Approximate values from a learned model for known or invented materials.

Compound; Theory; φ_Bn [eV]
Sr (111)–YF3 (001) (β-YF3 type) interface; ML-r2SCAN+rVV10 with HSE06 band edges; 2.29
Ta (110)–ThO2 (110) (fluorite type) interface; ML-r2SCAN+rVV10 with HSE06 band edges; 1.87
CoAl (110)–LaScO3 (010) (orthorhombic perovskite type) interface; ML-r2SCAN+rVV10 with HSE06 band edges; 2.92
Re (0001)–LiNbO3 (11−20) (lithium niobate type) interface; ML-r2SCAN+rVV10 with HSE06 band edges; 1.09
V (110)–PbF2 (111) (fluorite type) interface; ML-r2SCAN+rVV10 with HSE06 band edges; 2.16
Zr (0001)–In2O3 (11−20) (corundum structure) interface; ML-r2SCAN+rVV10 with HSE06 band edges; -0.60
Ni(001) on PbF2(111) (fluorite structure); ML-r2SCAN+rVV10 with HSE06 band edges; 2.37
V (110)–ZnO (11−20) (wurtzite type) interface; ML-r2SCAN+rVV10 with HSE06 band edges; -0.31
Pb(001) on SiO2(101) (α-cristobalite structure); ML-r2SCAN+rVV10 with HSE06 band edges; 3.37
Pt3Sn(111) on LaScO3(100) (orthorhombic perovskite structure); ML-r2SCAN+rVV10 with HSE06 band edges; 3.02
Ce (001)–Ca-ended CaTiO3 (010) (orthorhombic perovskite type) interface; ML-r2SCAN+rVV10 with HSE06 band edges; 0.17
Tl(0001) on ZnGa2O4(001) (spinel structure); ML-r2SCAN+rVV10 with HSE06 band edges; 0.70
CuPd(110) on Si3N4(10−10) (β-silicon nitride structure); ML-r2SCAN+rVV10 with HSE06 band edges; 3.90
W (110)–SrHfO3 (001) (orthorhombic perovskite type) interface; ML-r2SCAN+rVV10 with HSE06 band edges; 1.54
V (110)–YPO4 (100) (zircon type) interface; ML-r2SCAN+rVV10 with HSE06 band edges; 3.11
CuAu (101)–ZrO2 (001) (baddeleyite structure) interface; ML-r2SCAN+rVV10 with HSE06 band edges; 1.46